Estimated by a model fitted to DFT

At the estimated HSE06 level, the Zr_Y-Co_i pair in cubic Y2O3 in Ia-3 (remark: shallow levels aren't counted) shows an energy of the +1/0 transition below the conduction band bottom of 0.88 eV.

According to ML-HSE06, the Mn interstitial and Hf at a site normally held by Ga side by side in monoclinic Ga2O3 (remark: shallow levels aren't counted) has a CBM-referenced depth of ε(+3/+2) of 1.98 eV.

At the ML-predicted HSE06 level, the Cl-on-O substitution immediately neighbouring one P atom in place of a host Zr atom in monoclinic ZrO2 (remark: shallow levels aren't counted) shows a distance of the +4/+2 level below the conduction band of 4.78 eV.

At the surrogate HSE06 level, the B_Hf-Se_O complex in monoclinic HfO2 (remark: shallow levels aren't counted) shows a depth of the -1/-2 level below the CBM of 0.26 eV.

At the ML-predicted HSE06 level, a nearest-neighbor pair of a zinc atom occupying a silicon site and substitutional hafnium on the silicon sublattice in diamond cubic Si in Fd-3m (remark: shallow levels aren't counted) shows a transition level below conduction band (0/-1) of 0.6 eV.

At the ML-estimated HSE06 level, the nearest-neighbour configuration of Sc substituting for O and the Fe_i defect in cubic Sc2O3 (remark: shallow levels aren't counted) shows a distance of the +4/+3 level below the conduction band of 2.86 eV.

At the estimated HSE06 level, La on the Sr site paired with Re substituting for Sr in antiferrodistortive SrTiO3 (remark: shallow levels aren't counted) shows a +4/+3 thermodynamic level below the CBM of 1.63 eV.

According to ML-predicted HSE06, a single Sn atom replacing Al directly beside O at a site normally held by Al in sapphire (Al2O3) (remark: shallow levels aren't counted) has a transition level below conduction band (+1/0) of 4.77 eV.

According to ML-HSE06, the first-neighbour pair formed by an interstitial Cl atom and one Be atom in an interstitial position in zinc-blende InP (remark: shallow levels aren't counted) has a transition level below conduction band (+3/+1) of 1.17 eV.

At the ML-predicted HSE06 level, substitutional Sc on the Si site and a single As atom replacing N side by side in β-Si3N4 (remark: shallow levels aren't counted) shows a transition level below conduction band (0/-1) of 3.52 eV.

According to estimated HSE06, interstitial Mn in the first coordination shell of N substituting for Si in 4H-SiC (remark: shallow levels aren't counted) has a ε(+2/+1) measured down from the conduction band edge of 2.08 eV.

At the estimated HSE06 level, a complex of the Ta_In substitutional defect and a single N atom replacing O at nearest-neighbour separation in bixbyite In2O3 in Ia-3 (remark: shallow levels aren't counted) shows a distance of the +3/+1 level below the conduction band of 1.66 eV.

At the ML-predicted HSE06 level, the Na_Zn-Fe_i pair in wurtzite ZnO in P63mc (remark: shallow levels aren't counted) shows a distance of the +2/+1 level below the conduction band of 1.64 eV.

At the ML-estimated HSE06 level, the Mo monovacancy directly beside Mg substituting for Mo in 2H-MoS2 in P63/mmc (remark: shallow levels aren't counted) shows a ε(-2/-3) measured down from the conduction band edge of 0.21 eV.

At the ML-predicted HSE06 level, the K_Ga-K_i pair in wurtzite GaN (remark: shallow levels aren't counted) shows a +1/0 level below the conduction band minimum of 2.49 eV.

According to ML-HSE06, the Sc_Ti substitutional defect directly beside an empty O lattice site in anatase TiO2 in I41/amd (remark: shallow levels aren't counted) has a +2/+1 level below the conduction band minimum of 2.99 eV.